Machine-learning estimates, not calculations

Q: What does ML-r2SCAN+rVV10 give for Cmcm AgCuS(100) on Pmn21 AgCd2GaS4(010)?
A: The work of separation is 0.71 J/m².

Task: estimate the ML-r2SCAN+rVV10 result for HoAs(100)/InSb(100) (remark: this method failed a lab check: work of separation).
Answer: work of separation 0.73 J/m²

Task: estimate the ML-r2SCAN+rVV10 result for RuAl(100)/MgCu₂(100).
Answer: work of separation 4.02 J/m²

Q: What does ML-r2SCAN+rVV10 give for Be(0001) on WO2(111) (tugarinovite structure) (remark: this method has passed no lab check, and failed one on pairs that react)?
A: The work of separation is 1.68 J/m².